Machine-learning estimates, not calculations

| Compound | Theory | Remark | Work per unit area to separate the interface into two free surfaces [J/m2] |
|---|---|---|---|
| P6/mmm CoSn(0001) on R-3m NaScO2(0001) | estimated r2SCAN+rVV10 | this method failed a lab check: work of separation | 0.7 |
| Ir₃Si(001) deposited on FePt(001) | estimated r2SCAN+rVV10 | - | 6.4 |
| SrO(100) deposited on RbF(100) | estimated r2SCAN+rVV10 | - | 0.3 |
| P63/m Nb3S4(11-20) on P4/mmm CuAu(110) | estimated r2SCAN+rVV10 | - | 1.3 |
| TaNi₂(001) deposited on MgCl₂(0001) | estimated r2SCAN+rVV10 | this method failed a lab check: work of separation | 0.4 |
| Ti₂GaN(0001) deposited on NbIr₃(111) | estimated r2SCAN+rVV10 | - | 5.7 |
| Cu(111) deposited on In₂Ge₂O₇(010) | estimated r2SCAN+rVV10 | this method failed a lab check: work of separation | 1.5 |
| Mg(101̄0) deposited on AlB2-type YSi₂(101̄0) | estimated r2SCAN+rVV10 | - | 1.5 |
| HfB₂(101̄1) deposited on TaB₂(101̄1) | estimated r2SCAN+rVV10 | - | 5.5 |
| TiC(100) deposited on Ru₂Si(001) | estimated r2SCAN+rVV10 | - | 2.9 |
| Pm-3m TiRe(100) on P42/mnm IrO2(110) | estimated r2SCAN+rVV10 | - | 6.2 |
| YSi(111) deposited on SrMg₂N₂(101̄1) | estimated r2SCAN+rVV10 | this method failed a lab check: work of separation | 1 |
| TaB₂(0001) deposited on NaF(100) | estimated r2SCAN+rVV10 | this method failed a lab check: work of separation | 0.4 |
| ScPd₃(111) deposited on HfIr₃(111) | estimated r2SCAN+rVV10 | - | 4.9 |
| LaZn₅(101̄0) deposited on SrMoO₄(101) | estimated r2SCAN+rVV10 | this method failed a lab check: work of separation | 0.9 |
| Mo₃Ga(100) deposited on ScAl₃(111) | estimated r2SCAN+rVV10 | - | 3.4 |